Properties predicted by machine learning for materials that may not exist.

[ML-r2SCAN+U] BaCu2Te2O6Br2 in Cmcm: estimated band gap = 1.63 eV
[ML-r2SCAN with HSE06 band edges] SrBaO2 in Pnma, K-on-Ba substitution (remark: further charges may be stable): charge-state transition level (0/-) referenced to the VBM = 0.66 eV